Machine-learning estimates, not calculations

{"formula": "monoclinic HfO₂", "case": "strontium-boron pair (Sr_Hf–B_Hf)", "xc": "ML-hybrid DFT (HSE06)", "binding energy (positive if they attract) (B_Hf(-1) + Sr_Hf(-2) → B_Hf–Sr_Hf(-3)) [eV]": 0.58}
{"formula": "4H-SiC", "case": "sulfur-bismuth pair (S_C–Bi_C)", "xc": "ML-estimated hybrid DFT (HSE06)", "binding energy (positive if they attract) (Bi_C(+1) + S_C(+2) → Bi_C–S_C(+3)) [eV]": -0.76}
{"formula": "GaN", "case": "manganese-phosphorus pair (Mnᵢ–P_N)", "xc": "estimated hybrid DFT (HSE06)", "remark": "shallow levels aren't counted", "transition level above valence band (+1/0) [eV]": 2.48}